ML-r2SCAN+rVV10 predicts that AgGaMg$_{2}$Se$_{4}$ [Pmn2$_{1}$] has an average electron effective mass of 0.193 m₀.
ML-DFT (r2SCAN) predicts that PuH$_{2}$CV$_{2}$O$_{6}$ [C2/m] has an average electron effective mass of 13.5 m₀.
ML-DFT (r2SCAN) predicts that AcWO4I [Pbcn] has an average electron effective mass of 2.8 m₀.
ML-r2SCAN+rVV10, without spin-orbit coupling, over all directions gives Cl$_{6}$ZnZr [P$\bar{3}$1c] an average electron effective mass of 4.6 m₀.
ML-r2SCAN+rVV10 gives Cr$_{2}$Cs$_{5}$S$_{6}$ [P1] an average electron effective mass of 8.8 m₀.
ML-DFT (r2SCAN) gives ordered PbZr$_{0.5}$Ti$_{0.5}$O$_{3}$ [R3] an average electron effective mass of 2.9 m₀.
ML-r2SCAN+U predicts that F$_{14}$Fr$_{6}$U$_{2}$V [Cm] has an average electron effective mass of 0.52 m₀.
ML-r2SCAN+rVV10 gives AlC$_{6}$H$_{8}$O$_{4}$·2H$_{2}$O [P$\bar{1}$] an average electron effective mass of 5.4 m₀.
ML-r2SCAN+U predicts that Ce$_{8}$O$_{20}$Pt$_{2}$Zr [P1] has an average electron effective mass of 42 m₀.
ML-r2SCAN+rVV10 gives Ag$_{2}$HfRb$_{2}$Se$_{4}$ [P1] an average electron effective mass of 0.36 m₀.
ML-DFT (r2SCAN) predicts that Be$_{13}$C$_{5}$N$_{2}$ [I$\bar{4}$m2] has an average electron effective mass of 0.39 m₀.
ML-DFT (r2SCAN) predicts that GeN$_{2}$Sr [C2/c] has an average electron effective mass of 0.32 m₀.
ML-r2SCAN+rVV10 predicts that C12H30ICsN6O6 [R-3] has an average electron effective mass of 0.93 m₀.
ML-DFT (r2SCAN) predicts that AgAlMo2O8 [P-3m1] has an average electron effective mass of 5.2 m₀.
ML-r2SCAN+rVV10 predicts that SbTe$_{4}$Y [P2$_{1}$/c] has an average electron effective mass of 0.39 m₀.
ML-r2SCAN+rVV10 predicts that C$_{8}$H$_{14}$ClNO [P2$_{1}$] has an average electron effective mass of 5.6 m₀.